Estimated by a model fitted to DFT

crystal; space group; system; functional; result
SiC; P63mc; vacancy-mediated Sn diffusion, 4H, on C's site, paired with a vacancy of C, charge +2; ML-estimated r2SCAN; activation energy for migration 6.68 eV
monoclinic ZrO2; -; interstitial B atoms in charge state +1; estimated r2SCAN; diffusion barrier 1.3 eV
Al2O3; -; Ag interstitial carrying total charge +2, θ-phase; surrogate r2SCAN; rate-limiting migration barrier 0.5 eV